Ba3Si2B6O16 (space group P-1, triclinic) by ML-r²SCAN (remark: without LO-TO splitting) -> highest optical phonon frequency at Γ 1386 cm-1
Ba4Fe2Se3O3F2 (space group P4/nmm, tetragonal) by ML-r2SCAN+U (remark: without LO-TO splitting) -> highest optical phonon frequency at Γ 520 cm-1